Formula, Symmetry, Method, Predicted band gap [eV]
C4H12AlN, P2_1/c, ML-HSE06, 6.43
Al2SiTe, I-42d, ML-HSE06, 1.52
Sn2CaS3, Imm2, ML-HSE06, 0.62
Ta2Ba2O7, C2/m, ML-HSE06, 5.88
CrB2F8, C2/c, ML-HSE06, 4.51
C20H19F, P-1, ML-DD-RSH-CAM with spin-orbit coupling, 5.59
BiY3Li2O6, P2_13, ML-HSE06, 2.01
MoTa2ZrTl2O11, P-1, ML-HSE06, 2.62
ordered K1.5Na0.5CdPH, P2_1/m, ML-HSE06, 2.06
NaHg5Cl11, C2/m, ML-HSE06, 3.83
BaGe2B3N3F6, P-1, ML-HSE06, 4.48
CrFe2Te4, C2/m, ML-HSE06, 0.00